Values estimated by a neural network for known or invented materials.

Within ML-r2SCAN+rVV10, amorphous Sb13La12Se63Te12 (remark: a learned potential made the glass) is found to have an elastic modulus (E) of 23.1 GPa.
amorphous Si0.8B0.12Al0.08O0.65N0.83 was studied in ML-r2SCAN+rVV10 (remark: a learned potential made the glass), where its elastic modulus (E) equals 166 GPa.
Within ML-r2SCAN+rVV10, amorphous Ta51Ti30Zr19 oxide (remark: a learned potential made the glass) is found to have an elastic modulus (E) of 105 GPa.
amorphous (CaO)0.5(Y2O3)0.19(SiO2)0.31 was studied in ML-r2SCAN+rVV10 (remark: a learned potential made the glass), where its elastic modulus (E) equals 85 GPa.
amorphous (B2O3)0.577(Y2O3)0.225(ZrO2)0.198 was studied in ML-r2SCAN+rVV10 (remark: a learned potential made the glass), where its elastic modulus (E) equals 80 GPa.
amorphous Ni53Zr13N34 (at.%) was studied in ML-r2SCAN (remark: a learned potential made the glass; the modulus is about 15% above a fully relaxed glass's), where its elastic modulus (E) equals 128 GPa.
Within ML-r2SCAN+rVV10, amorphous Ga22Te73Se5 (at.%) (remark: a learned potential made the glass) is found to have an elastic modulus (E) of 22.3 GPa.
Within ML-r2SCAN+rVV10, amorphous (Ta2O5)0.6(GeO2)0.352(WO3)0.048 (remark: a learned potential made the glass) is found to have an elastic modulus (E) of 83 GPa.
amorphous Co35Fe34B31 (at.%) was studied in ML-r2SCAN (remark: a learned potential made the glass; the modulus is about 15% above a fully relaxed glass's), where its elastic modulus (E) equals 206 GPa.
Within ML-r2SCAN+rVV10, amorphous (SiO2)0.66(CaO)0.22(ZnO)0.12 (remark: a learned potential made the glass) is found to have an elastic modulus (E) of 67 GPa.
amorphous Si56As5Se39 (at.%) was studied in ML-r2SCAN+rVV10 (remark: a learned potential made the glass), where its elastic modulus (E) equals 40.6 GPa.
amorphous Si7Se93 (at.%) was studied in ML-r2SCAN+rVV10 (remark: a learned potential made the glass), where its elastic modulus (E) equals 11.4 GPa.